# Learned estimates of DFT results for materials that may not exist (not calculations)

[ML-r2SCAN] AsV3 (space group Pm-3n), (100) facet: work function Φ = 3.82 eV